Machine-learning estimates, not calculations

Task: estimate the ML-r2SCAN+rVV10 result for a SrAg5 (0001)/lead(II) oxide (100) junction (remark: this method failed a lab check: work of separation).
Answer: interface separation energy 0.62 J/m^2